Machine-learning estimates for possibly hypothetical materials (not first-principles results).

[ML-r²SCAN with HSE06 band edges] orthorhombic ordered GeSb0.25As1.75 (Pmc21), interstitial Cd atom, at the chemical potential limit most favorable to the defect (remark: further charges may be stable): energy of defect formation with the Fermi level at the gap centre = 1.67 eV
[ML-TASK] triclinic Pt3SnSc8Mg4O24 (P-1): predicted electronic band gap = 2.99 eV
[ML-DFT-r2SCAN] Ni with Mg in solid solution (400 K): intergranular segregation free energy = -0.61 eV
[ML-r²SCAN+rVV10] Re(0001) on SiO2(001) (α-cristobalite structure) (remark: this method failed a lab check): reversible work per unit area to separate the interface into two free surfaces = 2.30 J m⁻²
[ML-r²SCAN+rVV10] Fm-3m PbS(100) on Fm-3m Cu(100), fit 2 (remark: this method failed a lab check): work per unit area to separate the interface into two free surfaces = 1.35 J m⁻²
[ML-DFT-r2SCAN] non-crystalline Si0.63Mg0.37O1.63 (remark: a learned potential made the glass): energy of formation = -2.92 eV per atom
[ML-r²SCAN+rVV10] trigonal ordered Mg0.8Hg0.2Te (P3m1): hole effective mass mp* = 0.91 m_0
[ML-DFT-r2SCAN] monoclinic BiPdAu2 (Pm), neutral missing Bi atom, Bi-rich: formation energy = 0.82 eV